## orthorhombic CaTe2O5 (Pbcn, orthorhombic)
ML-r²SCAN results
static dielectric constant: 11.9

## monoclinic Nb3Pd4Al2 (C2/m, monoclinic)
ML-r²SCAN results
estimated band gap: 0.00 eV

## SbSe3 (2L)
ML-r2SCAN+rVV10 results
remark: this method failed a lab check
work of separation: 0.317 J/m²

## Si0.90625Ge0.09375/Si0.1875Ge0.8125 on Si(110)
ML-HSE06 + SOC results
remark: this method failed a lab check
electron barrier from the first layer into the second: 0.11 eV